Estimated by a model fitted to DFT

Sm(0001) deposited on TbZn(100) by surrogate r²SCAN+rVV10 => work of separation 2.43 J/m²
Hf₅Ge₃(0001) deposited on Ag₃AsS₄(010) by surrogate r²SCAN+rVV10 (remark: this method failed a lab check: work of separation) => work of separation 3.72 J/m²
ZnGa₂O₄(001) with an Al(001) overlayer by surrogate r²SCAN+rVV10 (remark: this method failed a lab check: a work of adhesion's change between two substrates) => work of separation 1.46 J/m²
Hf₅Si₃(101̄0) deposited on KZnF₃(110) by surrogate r²SCAN+rVV10 (remark: this method failed a lab check: work of separation) => work of separation 2.2 J/m²
Nb₅B₆(010) deposited on CoPt(001) by surrogate r²SCAN+rVV10 => work of separation 4.54 J/m²
Ni₂B(101) deposited on LaCd(100) by surrogate r²SCAN+rVV10 => work of separation 3.67 J/m²
I4/mmm TiH2(101) on P3121 Se(10-10) by surrogate r²SCAN+rVV10 (remark: this method failed a lab check: work of separation) => work of separation 1.3 J/m²
NbGa₃(101) deposited on Ti₂N(210) by surrogate r²SCAN+rVV10 => work of separation 3.24 J/m²